# Predictions of a model fitted to DFT for real and hypothetical materials (not simulated directly)

compound & symmetry & method & remark & predicted VBM–CBM gap [eV] \\
\hline
Ti$_2$AgRhSb$_2$ & R3m & ML-r2SCAN+rVV10 & - & 0.6 \\
Ta$_2$VN$_5$ & Cmc2$_1$ & ML-r2SCANh & - & 1.9 \\
Mn$_2$Zn$_3$Mo$_3$ & P4/mmm & ML-r²SCAN & - & 0.0 \\
LaPd$_4$ & Imma & ML-r²SCAN & - & 0.0 \\
H$_2$PdO$_3$ & C2/m & ML-r²SCAN & - & 1.5 \\
BaFe$_5$Si$_{12}$ & C2/m & ML-r²SCAN & - & 0.0 \\
SrIrO4 & Pnma & ML-r²SCAN & - & 0.3 \\
CaLaGaPdO6 & Pc & ML-r2SCAN+U & - & 1.5 \\
CsHoTe$_3$S$_{23}$ & Ibam & ML-r2SCAN+rVV10 & 4f levels left out & 2.0 \\
ZnVSi2O6 & P21/c & ML-r2SCAN+U & - & 1.7 \\
TaZnCoBr$_6$ & P$\bar{4}$m2 & ML-r²SCAN & - & 0.8 \\
CaGa$_2$SiN$_4$ & I$\bar{4}$2m & ML-r²SCAN & - & 2.8 \\